According to ML-LDA, Ir3Mo3Cu15Ti(001) [P4/mmm] has a surface energy of 2.15 J/m².
At the ML-r2SCAN+rVV10 level, Cs3SbSe3 [P213] (at 300 K) shows an isotopically pure lattice thermal conductivity of 0.240 W/(m K).
At the ML-r2SCAN level, NbAuS2 [P6_3/mmc] shows an energy of formation of -0.94 eV per atom.
At the ML-HSE06 level, a-Si15.5Hf12.8Y9.4O45.5N16.8 (remark: a learned potential made the glass) shows an estimated gap with tail states of 4.22 eV.
At the ML-r2SCAN level, Sr3Nb on amorphous Al2O3 with 7 O/nm² between them (remark: a learned potential made the glass) shows a unrelaxed work of separation of 2.32 J/m².
According to ML-r2SCAN, LaY2Al6PW [Amm2] has a plasma frequency of 2.62 eV.
According to ML-r2SCAN with HSE06 band edges, the point defect C_{O} in silver fluorosulfate [P2_1] (remark: further charges may be stable) has a transition level above valence band (0/-1) of 2.57 eV.
According to ML-r2SCAN, HfIn2O5 [C2/c] has an estimated band gap of 2.75 eV.